README: all listed values are machine-learned estimates of what the stated method would give and should not be cited as calculations or measurements. Some random noise has been added.

We report the surrogate HSE06 total neutral-cluster binding energy for a vacancy with one Si and one P on neighbouring lattice sites in Ge (Fd-3m) as about 1.09 eV.
Based on surrogate HSE06, the pair binding energy (neutral charge states, negative if unbound) for Ni at an interstitial site with a substitutional Se atom as its nearest neighbour in silicon is estimated at about 0.5 eV.
At the surrogate HSE06 level, the binding energy (energy released when two neutral defects form a neutral pair) for a complex of the Zr-on-Si substitution and a vacancy at nearest-neighbour separation in silicon is 2.9 eV.
Applied to a single Zn atom replacing Si adjacent to interstitial Ni in silicon, surrogate HSE06 gives the binding energy (energy released when two neutral defects form a neutral pair) as 1.6 eV.
Method: surrogate HSE06; property: pair binding energy; structure: S occupying one Si site in the first coordination shell of substitutional As in Si (remark: all defects neutral); value: 1.0 eV.
Question: For a vacancy with two In and two Mg on neighbouring lattice sites in silicon, what is the cluster binding energy (isolated neutral vacancy and dopants minus the neutral cluster) in surrogate HSE06? Answer: about 6.64 eV.
Surrogate HSE06 predicts the binding energy (separated minus paired, all defects neutral) for the nearest-neighbour configuration of Sc at an interstitial site and the Cu-on-Ge substitution in SiGe to be about 2.66 eV.
